Estimated by a model fitted to DFT

crystal  functional  ideal work of separation (W<sub>sep</sub>) [J/m^2]
MgPd (100) covered by Cu<sub>3</sub>Au (111)  ML-r2SCAN+rVV10  2.9